ML estimates for known or invented materials (not first-principles results).

ML-DFT-r2SCAN predicts that CaGe2B (P6_222) has a plasma frequency ωp of 3.70 eV. ML-DFT-HSE06 gives a Mg atom occupying a Cu lattice site (Mg_{Cu}) in barium copper sulfur fluoride (P4/nmm) (remark: further charges may be stable) an E(1+/0) - E_VBM of 2.57 eV. ML-DFT-r2SCAN gives LiLa4PrPaSb6 (Fmmm) a shear modulus G of 33.5 GPa. ML-r2SCAN+rVV10 with HSE06 band edges predicts that Pb (001) deposited on BaO (110) (rock salt structure) has a Schottky barrier to the conduction band of 0.59 eV. ML-r2SCAN+rVV10 gives glassy lanthanum boron oxynitride (B/(La+B) = 0.34, N/(N+O) = 0.75) (remark: a learned potential made the glass) a mass density of 5.72 g/cm³. ML-r2SCAN+rVV10 gives the monoclinic Pd7Se2 (100)/MoSi2-type OsAl2 (001) interface (remark: this method failed a lab check) a work per unit area to separate the interface into two free surfaces of 3.55 J/m^2. ML-r2SCAN with HSE06 band edges gives Ce on Ge's site in BaGe(PO4)2 (C2/m) (remark: further charges may be stable) an E(0/1−) - E_VBM of 4.50 eV. ML-r2SCAN+rVV10 gives BL Ta2O5 (remark: this method failed a lab check) an energy per unit area required to separate the layers of 0.434 J/m^2.